Estimated by a model fitted to DFT

When the cubic GaP(100)/hexagonal TlInS2(10-10) interface is calculated with ML-estimated r2SCAN+rVV10, the ideal work of separation (W_sep) is 0.83 J/m².

When the hexagonal Zn(10-10)/γ′-Cu3Al(021) interface is calculated with ML-estimated r2SCAN+rVV10, the ideal work of separation (W_sep) is 2.3 J/m².

We ran ML-estimated r2SCAN+rVV10 on the hexagonal Hf(0001)/orthorhombic Sr2Ta2O7(010) interface (remark: this method failed a lab check: work of separation) and found that its ideal work of separation (W_sep) is 1.9 J/m².

When the hexagonal SrPd5(0001)/rhombohedral La2GeI2(0001) interface is calculated with ML-estimated r2SCAN+rVV10 (remark: this method failed a lab check: work of separation), the ideal work of separation (W_sep) is 0.73 J/m².

We ran ML-estimated r2SCAN+rVV10 on the Cu3Au(111)–fluorite-structured ThO2(111) interface (remark: this method failed a lab check: a work of adhesion's change between two substrates) and found that its separation work is 0.87 J/m².

We ran ML-estimated r2SCAN+rVV10 on the orthorhombic Cr3C2(001)/cubic AlAs(100) interface (remark: this method failed a lab check: work of separation) and found that its ideal work of separation (W_sep) is 2.71 J/m².

We ran ML-estimated r2SCAN+rVV10 on the orthorhombic Ti6Ge5(010)/rhombohedral Ba2NF(10-14) interface (remark: this method failed a lab check: work of separation) and found that its ideal work of separation (W_sep) is 1.68 J/m².

When Fm-3m Al(100) on Pnma Ni2Si(100) is calculated with ML-estimated r2SCAN+rVV10, the ideal work of separation (W_sep) is 3.58 J/m².

We ran ML-estimated r2SCAN+rVV10 on C2/m Pt3Si(10-1) on Pnma YScO3(001) (remark: this method failed a lab check: work of separation) and found that its ideal work of separation (W_sep) is 1.87 J/m².

When the tetragonal Sn(100)/tetragonal Ti5Te4(110) interface is calculated with ML-estimated r2SCAN+rVV10, the ideal work of separation (W_sep) is 0.66 J/m².

When Cmcm CrB(010) on P4mm BaTiO3(100) is calculated with ML-estimated r2SCAN+rVV10 (remark: this method failed a lab check: work of separation), the ideal work of separation (W_sep) is 4.68 J/m².

We ran ML-estimated r2SCAN+rVV10 on P63/mmc Re(0001) on P63/mmc La(0001) and found that its ideal work of separation (W_sep) is 3.3 J/m².